the Se2NiMnO6 (111) surface in P21/c, #14 (from the bulk band edges) was studied in ML-r2SCAN+U, where its VBM depth below vacuum equals 6.13 eV.
Within ML-DFT-HSE06, B on Si's site in Be2GeSiAs4 in I-4 (remark: further charges may be stable) is found to have a (0/-) defect level above the top of the valence band of 0.03 eV.
Within ML-DFT-HSE06, glassy Te-Ge-Si-Ga (16 at.% Ge, 12 at.% Si and 7 at.% Ga, balance Te) (remark: a learned potential made the glass) is found to have a predicted E_gap (excl. tail states) of 1.42 eV.
RhMo2O6 in P21/c was studied in ML-DFT-r2SCAN, where its formation energy from the elements equals -1.78 eV per atom.